Surrogate-model predictions

Crystal & System & Functional & Fixed-charge binding energy (q = +1) [eV] \\
\hline
monoclinic HfO2 & nearest-neighbour configuration of S on the O sublattice and Mo on the Hf sublattice & ML-estimated HSE06 & 0.43 \\